Machine-learning estimates, not calculations

Calculations on Ga migration by the vacancy mechanism in GeO2 in P42/mnm (rutile, on Ge's site, paired with a vacancy of Ge, charge -5) with ML-predicted DFT (r2SCAN) yield a migration barrier of 2.53 eV. Calculations on Ga migration by the interstitial mechanism in ZrSiO4 in I41/amd (zircon-type, charge +1) with ML-hybrid DFT (HSE06) yield a migration barrier of 0.21 eV. With ML-estimated DFT (r2SCAN), we obtain for Se migration by the interstitial mechanism in BN in F-43m (zinc-blende, charge +1) a migration barrier of 2.36 eV. With ML-estimated DFT (r2SCAN), we obtain for Ru hopping between interstitial positions in wurtzite GaN (q = +4) a migration barrier of 2.14 eV. Calculations on diffusion of the Si$_{O}$-V$_{O}$ complex in corundum Al$_{2}$O$_{3}$ (q = +2) with ML-predicted hybrid DFT (HSE06) yield a migration barrier of 2.86 eV. With ML-hybrid DFT (HSE06), we obtain for Zr hopping between interstitial positions in bixbyite Sc$_{2}$O$_{3}$ (q = 0) a migration barrier of 1.97 eV. With ML-predicted hybrid DFT (HSE06), we obtain for Ag hopping between interstitial positions in tetragonal ZrO$_{2}$ (q = +2) a migration barrier of 1.9 eV. With ML-hybrid DFT (HSE06), we obtain for Ga hopping between interstitial positions in wurtzite BeO (q = -1) a migration barrier of 1.11 eV. Calculations on Br hopping between interstitial positions in polar orthorhombic HfO$_{2}$ (q = +3) with ML-estimated DFT (r2SCAN) yield a migration barrier of 1.63 eV. With ML-estimated DFT (r2SCAN), we obtain for Mo hopping between interstitial positions in zinc-blende GaSb (q = +2) a migration barrier of 0.96 eV. Calculations on vacancy-mediated Mn diffusion on the Y sublattice in Y₂O₃ in Ia3̄ (bixbyite, 1+ charge state) with surrogate DFT (r2SCAN) yield a migration barrier of 2.96 eV. Calculations on Hf migration by the vacancy mechanism in GaP in F-43m (zinc-blende, on Ga's site, paired with a vacancy of Ga, charge -2) with ML-predicted DFT (r2SCAN) yield a migration barrier of 2.09 eV.